Within ML-r2SCAN meta-GGA, a Rb2CsBO3(11-1) slab in No. 12 is found to have a surface energy of 0.25 J/m2.

a Hf11C10O2(0001) slab in No. 164 was studied in ML-r2SCAN meta-GGA, where its surface energy equals 0.15 J/m2.

Within ML-r²SCAN+U, a Li2Ni4O5(10-10) slab in No. 186 is found to have a surface energy of 1.22 J/m2.

a Pr2GeSb6C2I3(010) slab in No. 65 was studied in ML-r2SCAN meta-GGA, where its surface energy equals 0.07 J/m2.